Surrogate-model predictions

Formula	Method	Remark	Result
Ti2C (100) [Fd-3m] covered by NdMg2 (100) [Fd-3m]	estimated r2SCAN+rVV10	-	interface separation energy 2.33 J/m2
R-3m MoB2(10-14) on P63/mmc Ta3AlC2(0001)	estimated r2SCAN+rVV10	-	interface separation energy 5.1 J/m2
SrMg (100) [Pm-3m] covered by VB (111) [Cmcm]	estimated r2SCAN+rVV10	-	interface separation energy 2.21 J/m2
AgMg(110) on InTaO4(−111) (wolframite structure)	estimated r2SCAN+rVV10	this method failed a lab check: a work of adhesion's change between two substrates	work of interfacial separation per unit area 1.36 J/m2
Ca (100) [Fm-3m] covered by Ni3P (110) [I-4]	estimated r2SCAN+rVV10	-	interface separation energy 2.35 J/m2
Nb-terminated 211 MAX-type Nb2AlC (0001)/Pt (111) interface	estimated r2SCAN+rVV10	this method has passed no lab check, and failed one on pairs that react	work of interfacial separation per unit area 6.05 J/m2
MoN (10-10) [P6_3mc] covered by HoMg (100) [Pm-3m]	estimated r2SCAN+rVV10	-	interface separation energy 3.48 J/m2
MgAs4 (101) [P4_12_12] covered by Pt (100) [Fm-3m]	estimated r2SCAN+rVV10	this method failed a lab check: work of separation	interface separation energy 2.74 J/m2
rock salt-type MgO (110)/Cu (111) interface	estimated r2SCAN+rVV10	this method failed a lab check: a work of adhesion's change between two substrates	work of interfacial separation per unit area 1.59 J/m2
ScAl3 (111) [Pm-3m] covered by Os (0001) [P6_3/mmc]	estimated r2SCAN+rVV10	-	interface separation energy 4.33 J/m2
MoO3 (100) [Pnma] covered by Al2TiO5 (010) [Cmcm]	estimated r2SCAN+rVV10	-	interface separation energy 0.23 J/m2
CaF2 (111) [Fm-3m] covered by SrGd2O4 (001) [Pnma]	estimated r2SCAN+rVV10	-	interface separation energy 0.67 J/m2
CoGa (110) [Pm-3m] covered by PdSb2 (110) [Pa-3]	estimated r2SCAN+rVV10	-	interface separation energy 1.95 J/m2
HfMo2 (100) [Fd-3m] covered by Hf5Si3 (10-10) [P6_3/mcm]	estimated r2SCAN+rVV10	-	interface separation energy 4.42 J/m2
LaCuOS (101) [P4/nmm] covered by NaCl (100) [Fm-3m]	estimated r2SCAN+rVV10	-	interface separation energy 0.51 J/m2
I4/mcm Zr2Ni(211) on R-3m RbLuSe2(0001)	estimated r2SCAN+rVV10	this method failed a lab check: work of separation	interface separation energy 0.33 J/m2
TiAl-terminated antiperovskite-type Ti3AlN (001)/Cr (110) interface	estimated r2SCAN+rVV10	this method has passed no lab check, and failed one on pairs that react	work of interfacial separation per unit area 3.27 J/m2
LaCu2 (0001) [P6/mmm] covered by LaB6 (111) [Pm-3m]	estimated r2SCAN+rVV10	-	interface separation energy 2.09 J/m2
TiO2 (101) (rutile type)/Ce (111) interface	estimated r2SCAN+rVV10	this method failed a lab check: a work of adhesion's change between two substrates	work of interfacial separation per unit area 2.79 J/m2
BiOF (001) [P4/nmm] covered by CaTiO3 (010) [Pnma]	estimated r2SCAN+rVV10	-	interface separation energy 1.47 J/m2
RbYS2 (0001) [R-3m] covered by BiCuS2 (100) [Pnma]	estimated r2SCAN+rVV10	-	interface separation energy 0.41 J/m2
P4/mmm Ba2Nb5O9(001) on Pnma TiB(001)	estimated r2SCAN+rVV10	-	interface separation energy 3.46 J/m2
Cu (110) [Fm-3m] covered by Ni3Ge (111) [Pm-3m]	estimated r2SCAN+rVV10	-	interface separation energy 3.17 J/m2
CdS (110) [F-43m] covered by MgGeP2 (001) [I-42d]	estimated r2SCAN+rVV10	-	interface separation energy 1.08 J/m2